Compound; Functional; Remark; Interfacial work of separation [J/m2]
CuPd(110) on TiSi-ended Ti5Si3(0001) (Mn5Si3 structure); ML-r2SCAN+rVV10; this method failed a lab check; 3.87
Rh(001) on a LaInO3(001) substrate; ML-r2SCAN+rVV10; this method failed a lab check; 2.17
Pt3Sn(111) on WO3(−101) (monoclinic tungsten trioxide structure); ML-r2SCAN+rVV10; this method failed a lab check; 0.49
CuZn(110) on a Zr-terminated ZrB2(0001) substrate; ML-r2SCAN+rVV10; this method failed a lab check; 3.87
TiN(001) on an IrO2(101) substrate; ML-r2SCAN+rVV10; this method failed a lab check; 3.00
Au(111) on a Co-terminated CoSi(111) substrate; ML-r2SCAN+rVV10; this method failed a lab check; 2.52
CuPd(110) on a MgTiO3(0001) substrate; ML-r2SCAN+rVV10; this method failed a lab check; 0.98
Pd(111) on a Sr-terminated SrHfO3(010) substrate; ML-r2SCAN+rVV10; this method failed a lab check; 1.15
CuPd(110) on an OsB2(210) substrate; ML-r2SCAN+rVV10; this method failed a lab check; 3.37
Pt(111) on a TiB(210) substrate; ML-r2SCAN+rVV10; this method failed a lab check; 5.04
Re(0001) on a CaMoO4(001) substrate; ML-r2SCAN+rVV10; this method failed a lab check; 1.15
Rh(111) on a corundum-structured Al2O3(0001) substrate; ML-r2SCAN+rVV10; this method failed a lab check; 1.30
NiAl(110) on a CdF2(110) substrate; ML-r2SCAN+rVV10; this method failed a lab check; 1.37
Rh(001) on a Ta2C(01−12) substrate; ML-r2SCAN+rVV10; this method failed a lab check; 5.06
Na(110) on a MoO2(100) substrate; ML-r2SCAN+rVV10; this method failed a lab check; 1.42
CuAu(101) on Mo2N(100) (anti-anatase structure); ML-r2SCAN+rVV10; this method failed a lab check; 2.80
Ru(0001) on Ti2N(101) (anti-rutile structure); ML-r2SCAN+rVV10; this method failed a lab check; 3.93
CuPd(110) on an AlF3(01−12) substrate; ML-r2SCAN+rVV10; this method failed a lab check; 0.39
Ru(0001) on W2C(111) (ζ-Fe2N structure); ML-r2SCAN+rVV10; this method failed a lab check; 4.37
Ta(110) on a MgCO3(10−14) substrate; ML-r2SCAN+rVV10; this method failed a lab check; 0.81
RuAl(110) on CoSi(001) (FeSi structure); ML-r2SCAN+rVV10; this method failed a lab check; 3.94
Bi(0001) on a ZrSiO4(100) substrate; ML-r2SCAN+rVV10; this method failed a lab check; 0.36
Sr(111) on a SrVO3(110) substrate; ML-r2SCAN+rVV10; this method failed a lab check; 1.83
RuAl(110) on a Ti-terminated Ti2AlN(0001) substrate; ML-r2SCAN+rVV10; this method failed a lab check; 5.35